Estimates for ideal, clean interfaces

tetragonal Ir3Si (101) on top of tetragonal MgSb2O6 (001) was studied in estimated r²SCAN+rVV10 (remark: this method failed a lab check: work of separation), where its work of separation W_sep equals 2.71 J/m^2.
Within estimated r²SCAN+rVV10, P213 PtAl(111) on C2/m TaAs2(20-1) is found to have a work of separation W_sep of 2.4 J/m^2.
Within estimated r²SCAN+rVV10, hexagonal Pt2Si3 (10-10) on top of orthorhombic PbZrO3 (100) (remark: this method failed a lab check: work of separation) is found to have a work of separation W_sep of 1.21 J/m^2.
Pt3Sn (111)/ZrO2 (001) (tetragonal zirconia structure) was studied in estimated r²SCAN+rVV10 (remark: this method failed a lab check: a work of adhesion's change between two substrates), where its work of separation W_sep equals 0.9 J/m^2.
Within estimated r²SCAN+rVV10, rhombohedral Sb (0001) on top of orthorhombic Ir2Si (010) is found to have a work of separation W_sep of 1.63 J/m^2.
Within estimated r²SCAN+rVV10, cubic Ni3Ge (111) on top of cubic Li (110) is found to have a work of separation W_sep of 2.18 J/m^2.
P63/mmc Ti(0001) on I-4 Ni3P(110) was studied in estimated r²SCAN+rVV10, where its work of separation W_sep equals 4.34 J/m^2.
rhombohedral RbSmS2 (10-14) on top of monoclinic ZrS3 (001) was studied in estimated r²SCAN+rVV10, where its work of separation W_sep equals 0.31 J/m^2.
orthorhombic Cr3C (010) on top of hexagonal LaCu2 (0001) was studied in estimated r²SCAN+rVV10, where its work of separation W_sep equals 4.1 J/m^2.
Within estimated r²SCAN+rVV10, cubic ScPd3 (100) on top of cubic BaSnO3 (100) (remark: this method failed a lab check: work of separation) is found to have a work of separation W_sep of 2.76 J/m^2.
rhombohedral PdCoO2 (01-12) on top of tetragonal ZrSiS (001) was studied in estimated r²SCAN+rVV10, where its work of separation W_sep equals 0.74 J/m^2.
Within estimated r²SCAN+rVV10, CuPd (110)/La2O3 (0001) (A-type sesquioxide structure) (remark: this method failed a lab check: a work of adhesion's change between two substrates) is found to have a work of separation W_sep of 1.1 J/m^2.
orthorhombic InI (010) on top of cubic Li2AgSb (100) was studied in estimated r²SCAN+rVV10, where its work of separation W_sep equals 0.68 J/m^2.
GaSe (0001) (P-6m2) on top of monoclinic Ag2SiS3 (10-1) was studied in estimated r²SCAN+rVV10, where its work of separation W_sep equals 0.24 J/m^2.
orthorhombic Pd7Se4 (010) on top of orthorhombic Sr2SnS4 (100) was studied in estimated r²SCAN+rVV10 (remark: this method failed a lab check: work of separation), where its work of separation W_sep equals 1.02 J/m^2.
I4/mcm CoSn2(100) on F-43m BP(111)B was studied in estimated r²SCAN+rVV10 (remark: this method failed a lab check: work of separation), where its work of separation W_sep equals 1.76 J/m^2.